Estimates, from a fitted model

For each compound: ML-estimated a-axis lattice constant [Å]; ML-estimated melting point [K]
Sr3GdTi2O9 (strontium gadolinium titanium oxide) (P63/mmc): 5.482 2187